Neural-network predictions (not first-principles results).

Task: estimate the ML-HSE06 result for Gd6P2TeS3 (C2/m).
Answer: predicted band gap 0.00 eV

Q: What does ML-HSE06 give for Ba2H3At (P-3m1)?
A: The predicted band gap is 3.00 eV.

Task: estimate the ML-HSE06 result for monoclinic Ca4SnPb2Li (P2/m, no. 10).
Answer: predicted band gap 0.00 eV

Q: What does ML-HSE06 give for triclinic Sn9Cd7Sr6Ba7Br14O15 (P-1, no. 2)?
A: The predicted band gap is 1.06 eV.

Q: What does ML-DD-r²SCANH with spin-orbit coupling give for orthorhombic GaRhSr2O5 (Imma, no. 74)?
A: The predicted band gap is 2.73 eV.

Task: estimate the ML-GW (G₀W₀@r²SCAN) result for monoclinic MoS2Cl2 (Cc, no. 9).
Answer: predicted band gap 3.10 eV

Task: estimate the ML-HSEsol result for orthorhombic Cs3BF6 (Cmc2_1, no. 36).
Answer: predicted band gap 7.60 eV

Q: What does ML-HSE06 give for orthorhombic MoTaRbSe2S2 (Pmm2, no. 25)?
A: The predicted band gap is 1.57 eV.